Values estimated by a neural network for known or invented materials

compound & symmetry & case & theory & remark & IP [eV] \\
\hline
Mg2TiO4 & Pnma & (100) surface, from the bulk band edges & ML-HSE06 hybrid DFT & - & 6.86 \\
triclinic Zr$_{2}$Na$_{3}$Po$_{9}$O$_{18}$F$_{7}$(011) surface & P$\bar{1}$ & from the bulk band edges & ML-HSE06 hybrid DFT & - & 5.82 \\
Sr2Ta6O15(TeO3)2 & C2/m & (111) surface, from the bulk band edges & ML-r2SCAN meta-GGA & - & 7.41 \\
orthorhombic CdPrCsS$_{3}$(100) surface & Cmcm & from the bulk band edges & ML-HSE06 hybrid DFT & 4f levels left out & 5.54 \\
tetragonal GaInNi$_{2}$Ta$_{2}$(110) surface & P$\bar{4}$m2 & from the bulk band edges & ML-HSE06 hybrid DFT & - & 4.67 \\
triclinic Ni$_{3}$In$_{2}$AgO$_{12}$(001) surface & P$\bar{1}$ & from the bulk band edges & ML-r2SCAN+U & - & 6.37 \\
rhombohedral SnSrNa$_{2}$S$_{4}$(11$\bar{2}$0) surface & R3c & from the bulk band edges & ML-HSE06 hybrid DFT & - & 5.20 \\
orthorhombic Cr$_{2}$Cu$_{3}$O$_{9}$(001) surface & Pnma & from the bulk band edges & ML-r2SCAN meta-GGA & - & 7.58 \\
BiMgO(PO4) & P-1 & (100) surface, from the bulk band edges & ML-r2SCAN meta-GGA & - & 6.12 \\
orthorhombic Ca$_{3}$GeO(110) surface & Imma & from the bulk band edges & ML-r2SCAN meta-GGA & - & 2.53 \\
rhombohedral MnThO$_{3}$(0001) surface & R$\bar{3}$ & from the bulk band edges & ML-r2SCAN+U & - & 4.37 \\
orthorhombic Ba$_{2}$OIF(001) surface & Cmme & from the bulk band edges & ML-r2SCAN meta-GGA & - & 5.22 \\
rhombohedral MoNd$_{3}$O$_{6}$(21$\bar{3}$4) surface & R$\bar{3}$ & from the bulk band edges & ML-r2SCAN+U & 4f levels left out & 3.51 \\
monoclinic BiLa$_{2}$Tl$_{3}$Se$_{6}$(20$\bar{1}$) surface & C2/m & from the bulk band edges & ML-HSE06 hybrid DFT & - & 4.57 \\
orthorhombic V$_{2}$Ba$_{3}$H$_{2}$O$_{5}$(101) surface & Immm & from the bulk band edges & ML-r2SCAN meta-GGA & - & 2.04 \\
orthorhombic BiLi$_{3}$O$_{4}$(011) surface & Pnma & from the bulk band edges & ML-HSE06 hybrid DFT & - & 7.34 \\
monoclinic Te$_{6}$S$_{3}$O$_{20}$(010) surface & Pm & from the bulk band edges & ML-HSE06 hybrid DFT & - & 8.73 \\
CaIn6Te10 & C2 & (101) surface, from the bulk band edges & ML-r2SCAN+rVV10 & - & 5.61 \\
monoclinic Cu$_{10}$Te$_{4}$S$_{13}$(100) surface & Cm & from the bulk band edges & ML-HSE06 hybrid DFT & - & 5.59 \\
Ba2CaO3 & Immm & (110) surface, from the bulk band edges & ML-r2SCAN meta-GGA & - & 3.24 \\
triclinic Al$_{2}$CuSe$_{4}$O$_{16}$(100) surface & P$\bar{1}$ & from the bulk band edges & ML-r2SCAN meta-GGA & - & 8.77 \\
CaV2O4 & C2221 & (011) surface, from the bulk band edges & ML-HSE06 hybrid DFT & - & 4.99 \\
triclinic MoSn$_{2}$CsF$_{8}$(01$\bar{1}$) surface & P$\bar{1}$ & from the bulk band edges & ML-r2SCAN+U & - & 5.53 \\
rhombohedral Gd$_{2}$TeF$_{4}$(10$\bar{1}$1) surface & R$\bar{3}$m & from the bulk band edges & ML-HSE06 hybrid DFT & - & 5.20 \\